GaAs/Al₀.₂₅Ga₀.₇₅As₀.₆₂₅P₀.₃₇₅ heterojunction grown on Ge(110); ML-HSE06 with spin–orbit coupling (remark: this method failed a lab check); conduction band lineup (second layer measured from the first layer) 0.29 eV
Al₀.₂₅Ga₀.₇₅As₀.₀₆₂₅Sb₀.₉₃₇₅/GaSb heterojunction grown on InAs(001); ML-HSE06 with spin–orbit coupling (remark: this method failed a lab check); conduction band lineup (second layer measured from the first layer) -0.12 eV
Zn₀.₆₂₅Cd₀.₃₇₅Se₀.₄₃₇₅Te₀.₅₆₂₅/ZnTe heterojunction grown on InP(001); ML-HSE06 with spin–orbit coupling (remark: this method failed a lab check); conduction band lineup (second layer measured from the first layer) 0.81 eV
InAs₀.₉₃₇₅P₀.₀₆₂₅/In₀.₅₆₂₅Ga₀.₄₃₇₅As₀.₀₆₂₅P₀.₉₃₇₅ heterojunction grown on InP(110); ML-HSE06 with spin–orbit coupling (remark: this method failed a lab check); conduction band lineup (second layer measured from the first layer) 0.32 eV
Al₀.₈₇₅Ga₀.₁₂₅Sb/InP₀.₅Sb₀.₅ heterojunction grown on Al₀.₄₃₇₅Ga₀.₅₆₂₅As(001); ML-HSE06 with spin–orbit coupling (remark: this method failed a lab check); conduction band lineup (second layer measured from the first layer) -0.26 eV
InAs/In₀.₃₇₅Al₀.₆₂₅As heterojunction grown on GaAs(001); ML-HSE06 with spin–orbit coupling (remark: this method failed a lab check); conduction band lineup (second layer measured from the first layer) 0.89 eV
Zn₀.₂₅Cd₀.₇₅Se/Hg₀.₅Cd₀.₅Te heterojunction grown on CdTe(001); ML-HSE06 with spin–orbit coupling (remark: this method failed a lab check); conduction band lineup (second layer measured from the first layer) -0.02 eV
MgS₀.₇₅Te₀.₂₅/In₀.₈₇₅Ga₀.₁₂₅As₀.₆₂₅P₀.₃₇₅ heterojunction grown on InP(001); ML-HSE06 with spin–orbit coupling (remark: this method failed a lab check); conduction band lineup (second layer measured from the first layer) -1.18 eV
InAs/In₀.₃₁₂₅Al₀.₆₈₇₅As₀.₄₃₇₅Sb₀.₅₆₂₅ heterojunction grown on InSb(001); ML-HSE06 with spin–orbit coupling (remark: this method failed a lab check); conduction band lineup (second layer measured from the first layer) 1.01 eV
Si0.8125Ge0.1875/Si0.25Ge0.75 on Si0.875Ge0.125(001); ML-HSE06 with spin–orbit coupling (remark: this method failed a lab check); conduction band lineup (second layer measured from the first layer) 0.23 eV
Al₀.₀₆₂₅Ga₀.₉₃₇₅As₀.₅Sb₀.₅/In₀.₅Al₀.₅As₀.₇₅P₀.₂₅ heterojunction grown on InAs(001); ML-HSE06 with spin–orbit coupling (remark: this method failed a lab check); conduction band lineup (second layer measured from the first layer) 0.20 eV
In0.9375Ga0.0625As/Al0.5625Ga0.4375As0.375Sb0.625 on InP(001); ML-HSE06 with spin–orbit coupling (remark: this method failed a lab check); conduction band lineup (second layer measured from the first layer) 1.22 eV
Hg0.125Mg0.875S/In0.1875Al0.125Ga0.6875As0.0625P0.9375 on InP(001); ML-HSE06 with spin–orbit coupling (remark: this method failed a lab check); conduction band lineup (second layer measured from the first layer) -0.09 eV
In₀.₈₇₅Al₀.₁₂₅Sb/InSb heterojunction grown on InAs₀.₅Sb₀.₅(001); ML-HSE06 with spin–orbit coupling (remark: this method failed a lab check); conduction band lineup (second layer measured from the first layer) -0.14 eV
In₀.₁₈₇₅Al₀.₈₁₂₅As/Hg₀.₁₂₅Cd₀.₃₁₂₅Mg₀.₅₆₂₅Se heterojunction grown on AlAs₀.₅₅Sb₀.₄₅(001); ML-HSE06 with spin–orbit coupling (remark: this method failed a lab check); conduction band lineup (second layer measured from the first layer) -0.56 eV
GaSb/In₀.₄₃₇₅Al₀.₅₆₂₅As heterojunction grown on GaSb(001); ML-HSE06 with spin–orbit coupling (remark: this method failed a lab check); conduction band lineup (second layer measured from the first layer) -0.24 eV